Estimates for ideal, clean interfaces

* scheelite ZrGeO4(001) covered by cubic YZn(110): estimated r2SCAN+rVV10 (remark: this method failed a lab check: work of separation) work of separation 2.5 J m-2
* cubic NaCl(100) covered by orthorhombic RuB2(110): estimated r2SCAN+rVV10 (remark: this method failed a lab check: work of separation) work of separation 0.5 J m-2
* tetragonal Ga2Te5(101) covered by cubic TiIr3(110): estimated r2SCAN+rVV10 (remark: this method failed a lab check: work of separation) work of separation 3.2 J m-2
* monoclinic Ga2Se3(010) covered by C15 PrPt2(110): estimated r2SCAN+rVV10 (remark: this method failed a lab check: work of separation) work of separation 1.8 J m-2
* cubic CdS(110) covered by face-centered cubic Pd(111): estimated r2SCAN+rVV10 (remark: this method failed a lab check: work of separation) work of separation 1.6 J m-2
* body-centered cubic V(111) covered by trigonal SiTe2(0001): estimated r2SCAN+rVV10 work of separation 3.6 J m-2
* Ti(0001)/YSi(111) (CrB structure) interface: estimated r2SCAN+rVV10 (remark: this method has passed no lab check, and failed one on pairs that react) work of separation 2.9 J m-2
* rhombohedral B(10-11) covered by hexagonal Pt2B(0001): estimated r2SCAN+rVV10 (remark: this method failed a lab check: work of separation) work of separation 3.7 J m-2
* P63/mmc SrIn2P2(0001) on R-3m Ca2PI(0001): estimated r2SCAN+rVV10 work of separation 0.6 J m-2
* Au(001)/BaF2(110) (fluorite structure) interface: estimated r2SCAN+rVV10 (remark: this method failed a lab check: a work of adhesion's change between two substrates) work of separation 0.4 J m-2
* cubic ScAs(100) covered by tetragonal Cr5B3(001): estimated r2SCAN+rVV10 work of separation 3.8 J m-2
* 3C-Ag(111) covered by hexagonal YB2(11-20): estimated r2SCAN+rVV10 work of separation 1.9 J m-2